# Properties predicted by machine learning for possibly hypothetical materials (not first-principles results)

We ran ML-r²SCAN on hilgardite-type Pb₂B₅O₉I and found that its effective mass of electrons is 1.52 mₑ.
When SrTaO2N in P21/c is calculated with ML-r²SCAN, the effective mass of electrons is 0.47 mₑ.
We ran ML-HSE06 with spin-orbit coupling where it matters, over all directions on Ga2ScRuO6 in P21/m (carriers: electrons) and found that its effective mass of electrons is 4.2 mₑ.
When C₁₂H₁₀CdN₆O₃ in No. 2 is calculated with ML-r²SCAN+rVV10, the effective mass of electrons is 8.2 mₑ.
When CsBO₂ in No. 92 is calculated with ML-r²SCAN+rVV10, the effective mass of electrons is 0.50 mₑ.
We ran ML-r²SCAN on Ca₅LaNbCdO₁₀ in No. 13 and found that its effective mass of electrons is 1.37 mₑ.
We ran ML-r²SCAN, without spin-orbit coupling, over all directions on MgSiN₂ in No. 156 and found that its effective mass of electrons is 0.33 mₑ.
When CaAg₂GeSe₂S₂ in No. 5 is calculated with ML-r²SCAN, the effective mass of electrons is 0.257 mₑ.
When C9H12BrNO3S in P-1 is calculated with ML-r²SCAN+rVV10, the effective mass of electrons is 6.7 mₑ.
When Hf₄ZrGeO₁₂ in No. 88 is calculated with ML-r²SCAN, the effective mass of electrons is 2.48 mₑ.
When Rb3Np3U3TeO21 in Imma is calculated with ML-r²SCAN, the effective mass of electrons is 18.5 mₑ.
When K₅Ti₆Ir₄O₂₀ in No. 1 is calculated with ML-r²SCAN+U, the effective mass of electrons is 14.9 mₑ.
We ran ML-r²SCAN+U on RaU(PO₄)₂ in No. 15 and found that its effective mass of electrons is 19.7 mₑ.
We ran ML-r²SCAN+rVV10 on CsCeMnS3 in Cmcm and found that its effective mass of electrons is 4.2 mₑ.
When BaHgTc₂O₈ in No. 164 is calculated with ML-r²SCAN+rVV10, the effective mass of electrons is 2.77 mₑ.
We ran ML-r²SCAN on AgVF₆ in No. 148 and found that its effective mass of electrons is 9.9 mₑ.
We ran ML-r²SCAN+rVV10 on Ag₂H₁₇C₂₂N₃O₈ in No. 2 and found that its effective mass of electrons is 6.6 mₑ.
When Ba₂Ni₂F₉ in No. 62 is calculated with ML-HSE06, the effective mass of electrons is 7.4 mₑ.
We ran ML-r²SCAN+U on RhSb(AsO4)2 in P-1 and found that its effective mass of electrons is 0.84 mₑ.
When MgCd₂O₃ in No. 164 is calculated with ML-r²SCAN, the effective mass of electrons is 0.221 mₑ.
We ran ML-r²SCAN+rVV10 on HgV₂O₂F₈ in No. 43 and found that its effective mass of electrons is 12.8 mₑ.
When TaO₂Br in No. 131 is calculated with ML-r²SCAN+rVV10, the effective mass of electrons is 0.51 mₑ.
When K4(SO4)2·3H2O in Fdd2 is calculated with ML-r²SCAN, the effective mass of electrons is 0.53 mₑ.
We ran ML-r²SCAN+rVV10 on Cs₃NaF₈ in No. 33 and found that its effective mass of electrons is 20.5 mₑ.
When Sr₂Fe₃Sb(AsO₄)₆ in No. 146 is calculated with ML-r²SCAN+U, the effective mass of electrons is 23.0 mₑ.
When spinel Zn₂SiO₄ is calculated with ML-r²SCAN, the effective mass of electrons is 0.33 mₑ.
We ran ML-r²SCAN on Sb₃IBr₂F₆ in No. 2 and found that its effective mass of electrons is 1.21 mₑ.
When Na₃SF in No. 62 is calculated with ML-r²SCAN, the effective mass of electrons is 0.36 mₑ.
When K₃Ga(AlO₃)₂ in No. 2 is calculated with ML-r²SCAN, the effective mass of electrons is 0.45 mₑ.
We ran ML-HSE06+SOC on CsBaAs₃ in No. 8 and found that its effective mass of electrons is 0.59 mₑ.
We ran ML-r²SCAN+rVV10 on Au₂SbAsTe₂ in No. 4 and found that its effective mass of electrons is 0.31 mₑ.
When Sn2H3K2O5Cr in P21/c is calculated with ML-r²SCAN+rVV10, the effective mass of electrons is 1.67 mₑ.